Values estimated by a neural network (not simulated directly)

We ran ML-DFT-PBEsol on Hf3Fe6H8 (space group I41/a, No. 88) and found that its average volume per atom is 8.7 Å³/atom.
When BeSc2Se4 (space group Fd-3m, No. 227) is calculated with ML-HSE06+D3, the average volume per atom is 21 Å³/atom.